# ML estimates for materials that may not exist (not first-principles results)

ML-r2SCAN+rVV10 gives glassy Al-Ta-O (cation ratio Al:Ta = 86:14) (remark: a learned potential made the glass) a formation energy per atom of -3.19 eV/atom.

ML-r2SCAN+rVV10 gives glassy As-Te-Se-Hf (25 at.% Te, 25 at.% Se and 16 at.% Hf, balance As) (remark: a learned potential made the glass) a formation energy per atom of -0.36 eV/atom.

ML-r2SCAN+rVV10 predicts that glassy zinc silicon zirconium oxide (Zn₀.₅₁Si₀.₃₅Zr₀.₁₄O₁.₄₉) (remark: a learned potential made the glass) has a formation energy per atom of -2.49 eV/atom.

ML-r2SCAN meta-GGA predicts that melt-quenched amorphous Fe-Ta-Si (18 at.% Ta and 16 at.% Si, balance Fe) (remark: a learned potential made the glass) has a formation energy per atom of -0.02 eV/atom.

ML-r2SCAN+rVV10 gives glassy C-Ta-Fe (23 at.% Ta and 7 at.% Fe, balance C, 2.766 g/cm3) (remark: a learned potential made the glass) a formation energy per atom of 0.33 eV/atom.

ML-r2SCAN+rVV10 predicts that glassy tantalum zirconium lutetium silicon oxide (Ta₀.₃₆Zr₀.₂₆Lu₀.₂₂Si₀.₁₆O₂.₀₇) (remark: a learned potential made the glass) has a formation energy per atom of -3.33 eV/atom.

ML-r2SCAN+rVV10 predicts that glassy zinc tungsten germanium oxide (Zn₀.₅₉W₀.₂₄Ge₀.₁₇O₁.₆₅) (remark: a learned potential made the glass) has a formation energy per atom of -1.86 eV/atom.

ML-r2SCAN+rVV10 gives glassy W-Hf-O (cation ratio W:Hf = 89:11) (remark: a learned potential made the glass) a formation energy per atom of -2.35 eV/atom.

ML-r2SCAN+rVV10 predicts that glassy aluminum phosphorus yttrium oxide (Al₀.₃₅P₀.₃₅Y₀.₃O₁.₈₅) (remark: a learned potential made the glass) has a formation energy per atom of -3.19 eV/atom.

ML-r2SCAN+rVV10 predicts that glassy Sb-La-P (30 at.% La and 23 at.% P, balance Sb) (remark: a learned potential made the glass) has a formation energy per atom of -0.69 eV/atom.

ML-r2SCAN+rVV10 predicts that glassy C:H (12 at.% H, 2.298 g/cm3) (remark: a learned potential made the glass) has a formation energy per atom of 0.48 eV/atom.

ML-r2SCAN+rVV10 gives glassy zinc silicon hafnium germanium oxide (Zn₀.₃₃Si₀.₂₅Hf₀.₂₄Ge₀.₁₈O₁.₆₇) (remark: a learned potential made the glass) a formation energy per atom of -2.56 eV/atom.

ML-r2SCAN+rVV10 gives glassy magnesium indium tin oxide (Mg₀.₅₈In₀.₂₇Sn₀.₁₅O₁.₂₈₅) (remark: a learned potential made the glass) a formation energy per atom of -2.32 eV/atom.

ML-r2SCAN+rVV10 predicts that glassy Se-Ge-Sb (20 at.% Ge and 9 at.% Sb, balance Se) (remark: a learned potential made the glass) has a formation energy per atom of -0.15 eV/atom.

ML-r2SCAN+rVV10 gives glassy Sb-Te-Ge (40 at.% Te and 15 at.% Ge, balance Sb) (remark: a learned potential made the glass) a formation energy per atom of 0.07 eV/atom.

ML-r2SCAN+rVV10 gives glassy hafnium zirconium aluminum lanthanum oxide (Hf₀.₅₁Zr₀.₁₈Al₀.₁₇La₀.₁₄O₁.₈₄₅) (remark: a learned potential made the glass) a formation energy per atom of -3.66 eV/atom.

ML-r2SCAN+rVV10 gives amorphous Sc62Y38 oxide (remark: a learned potential made the glass) a formation energy per atom of -3.77 eV/atom.

ML-r2SCAN meta-GGA gives melt-quenched amorphous Ni-B-Sr (23 at.% B and 11 at.% Sr, balance Ni) (remark: a learned potential made the glass) a formation energy per atom of -0.12 eV/atom.

ML-r2SCAN+rVV10 gives glassy Si-Sb-Te-Se (31 at.% Sb, 19 at.% Te and 16 at.% Se, balance Si) (remark: a learned potential made the glass) a formation energy per atom of 0.02 eV/atom.

ML-r2SCAN+rVV10 predicts that glassy Si:H (55 at.% H, 1.873 g/cm3) (remark: a learned potential made the glass) has a formation energy per atom of 0.16 eV/atom.

ML-r2SCAN+rVV10 predicts that melt-quenched amorphous Al-Ag-Si (28 at.% Ag and 15 at.% Si, balance Al) (remark: a learned potential made the glass) has a formation energy per atom of 0.08 eV/atom.

ML-r2SCAN+rVV10 gives glassy B-Co-H (40 at.% Co and 11 at.% H, balance B, 2.889 g/cm3) (remark: a learned potential made the glass) a formation energy per atom of 0.22 eV/atom.

ML-r2SCAN+rVV10 predicts that glassy Ge-Te-Se-Si (15 at.% Te, 12 at.% Se and 6 at.% Si, balance Ge) (remark: a learned potential made the glass) has a formation energy per atom of 0.09 eV/atom.

ML-r2SCAN+rVV10 predicts that glassy C-H-Si-N (18 at.% H, 6 at.% Si and 4 at.% N, balance C, density 2.228 g/cm³) (remark: a learned potential made the glass) has a formation energy per atom of 0.30 eV/atom.

ML-r2SCAN+rVV10 gives glassy silicon scandium oxide (Si₀.₇₁Sc₀.₂₉O₁.₈₅₅) (remark: a learned potential made the glass) a formation energy per atom of -3.16 eV/atom.

ML-r2SCAN+rVV10 gives glassy Te-In-W (18 at.% In and 12 at.% W, balance Te) (remark: a learned potential made the glass) a formation energy per atom of -0.14 eV/atom.

ML-r2SCAN meta-GGA predicts that glassy In-N-Ir (26 at.% N and 9 at.% Ir, balance In) (remark: a learned potential made the glass) has a formation energy per atom of 0.06 eV/atom.

ML-r2SCAN+rVV10 predicts that glassy Hf₁₂.₉Ta₉.₇Y₉Si₄.₃O₄₈.₁N₁₆ (remark: a learned potential made the glass) has a formation energy per atom of -3.00 eV/atom.

ML-r2SCAN+rVV10 predicts that amorphous AlLaOxNy (Al:La = 54:46, O:N = 61:39) (remark: a learned potential made the glass) has a formation energy per atom of -2.64 eV/atom.

ML-r2SCAN+rVV10 predicts that glassy Se-Ge-Te-Sb (22 at.% Ge, 18 at.% Te and 15 at.% Sb, balance Se) (remark: a learned potential made the glass) has a formation energy per atom of -0.13 eV/atom.

ML-r2SCAN meta-GGA gives melt-quenched amorphous Al-W-Hf-B (29 at.% W, 18 at.% Hf and 17 at.% B, balance Al) (remark: a learned potential made the glass) a formation energy per atom of -0.06 eV/atom.

ML-r2SCAN meta-GGA gives melt-quenched amorphous Fe-P-Cr (13 at.% P and 8 at.% Cr, balance Fe) (remark: a learned potential made the glass) a formation energy per atom of 0.01 eV/atom.